Neural-network predictions (not simulated directly):

[ML-r2SCAN+rVV10] CaSnSb2 (R-3m): bulk modulus B = 46.4 GPa
[ML-DD-r2SCANH with spin-orbit coupling] zincblende Sn0.5Ge0.5: estimated VBM–CBM gap = 0.28 eV
[ML-HSE06 + SOC] InAs0.375P0.625/In0.3125Al0.6875As0.75Sb0.25 on InP(001) (remark: this method failed a lab check): conduction band offset (second layer relative to the first layer) = 0.73 eV
[ML-HSE06 + SOC] Al0.1875In0.8125P/GaSb0.4375As0.5625 on a (001) GaAs substrate (remark: this method failed a lab check): conduction band offset (second layer relative to the first layer) = 0.04 eV
[ML-HSE06 + SOC] InAs0.25P0.75/AlAs0.6875Sb0.3125 on In0.6875Al0.3125As(110) (remark: this method failed a lab check): conduction band offset (second layer relative to the first layer) = 0.72 eV
[ML-r2SCAN+rVV10 with HSE06 band edges] 1L GaS/VS2 interface (remark: this method failed a lab check): n-type barrier height = 1.96 eV
[ML-r2SCAN+D4] Ag2CsFeSe4Sr (I41/amd): modulus of rigidity (G) = 16.8 GPa
[ML-r2SCAN with HSE06 band edges] ZrRu/Si(111) (remark: this method failed a lab check): n-type barrier height = 0.34 eV
[ML-r²SCAN] Pt3InB (R-3m), Pt and B on each other's sites, charge: 0: total energy change on exchanging the positions of two nearby atoms = 2.39 eV
[ML-r2SCANh] B3Cd3InSb4Se4 (R3m): high-frequency dielectric constant ε∞ = 9.4
[ML-r2SCAN+D4] AgAs3PdS7Zr6 (P2/c): estimated VBM–CBM gap = 0.00 eV
[ML-r²SCAN] Ta-Mn-Al-Ni compound TaMn2Al4Ni (Amm2): estimated VBM–CBM gap = 0.00 eV